Formula & Symmetry & Case & Theory & Remark & Result \\
\hline
Tl$_{2}$FeRhSe$_{5}$ & P1, no. 1 & - & ML-HSE06+D3 & - & enthalpy of formation -0.39 eV per atom \\
Au$_{2}$Al$_{2}$Se$_{3}$S & C2, no. 5 & gold interstitial (Au$_{\mathrm{i}}$), in the growth that favours it most & ML-r²SCAN+rVV10 with HSE06 band edges & further charges may be stable & midgap formation energy 1.06 eV \\